Na2PtS2 (space group Cmc21) was studied in ML-PBEsol, where its bulk modulus B0 equals 45.1 GPa.
ordered YAgTe₀.₅Se₁.₅ (space group Cm) was studied in ML-r2SCAN+rVV10, where its bulk modulus B0 equals 58 GPa.
RbAgPuSe₃ (space group Cmcm) was studied in ML-r2SCAN, where its bulk modulus B0 equals 27.6 GPa.
Within ML-r2SCAN+rVV10, NaCl (space group Pm-3m) is found to have a bulk modulus B0 of 33.9 GPa.